Values estimated by a neural network for real and hypothetical materials (not simulated directly).

| compound | symmetry | case | method | remark | result |
|---|---|---|---|---|---|
| ordered As1.5P1.5Ni | No. 189 | - | ML-DFT (r2SCAN) | - | predicted energy gap 0.00 eV |
| CuUP2S6 | P-1 | (011) surface, from the bulk band edges | ML-DFT (r2SCAN) | - | E_vac − E_VBM 5.59 eV |
| P42/mnm IrO2(110) on F-43m CdS(110) | - | - | ML-r²SCAN+rVV10 | this method failed a lab check | W_sep 1.33 J/m^2 |
| InAs/InxGa1−xP (x = 0.125) heterojunction on a (001) Ge substrate | - | - | ML-HSE06 + spin-orbit coupling | this method failed a lab check | valence band offset ΔEv (positive if lower in In0.125Ga0.875P) 0.63 eV |